| formula | space group | system | functional | result |
|---|---|---|---|---|
| rhodium | Fm-3m, no. 225 | Sc at infinite dilution | ML-DFT-r2SCAN | heat of solution from its element -2.36 eV |
| Y2Al2VFe2B8Mo | P-1, no. 2 | - | ML-DFT-r2SCAN | formation energy -0.55 eV per atom |